Surrogate-model predictions for known or invented materials

With ML-DFT-r2SCAN, we obtain for CaIr3(213) [I4/mmm, #139] a WF of 3.73 eV. Calculations on a tetragonal WSi2(001) contact to half-Heusler TaRuSb(110) with ML-r2SCAN+rVV10 with HSE06 band edges (remark: this method failed a lab check) yield a Schottky barrier Φn of 0.56 eV. Calculations on amorphous SiSnON (21.5 at.% Si, 16.3 at.% Sn, 35.5 at.% O and 26.7 at.% N) with ML-r2SCAN with HSE06's shift (remark: a learned potential made the glass; this method failed a lab check) yield a predicted optical band gap Eg from the Tauc plot of 3.18 eV. Calculations on TlEr4In6SbS18 [Pm, #6] with ML-HSE06+D3 (remark: 4f levels left out) yield a predicted Eg of 2.21 eV.